At the ML-r2SCAN level, Hf4NiSi (#97) shows a shear modulus of 42.9 GPa. At the ML-r2SCAN level, a neutral Au vacancy in PdAu (#221) (Au-rich chemical potentials) shows a formation energy of 1.20 eV.